# A fitted model's guesses for known or invented materials (not simulated directly)

When ordered BaGe₀.₅Si₀.₅P₂ in Fddd is calculated with ML-r²SCANh, the estimated band gap is 1.41 eV.

When ML PtTe₂/Ru(112̄0) is calculated with ML-r²SCAN+rVV10 with HSE06 band edges (remark: this method failed a lab check), the electron barrier height is 1.21 eV.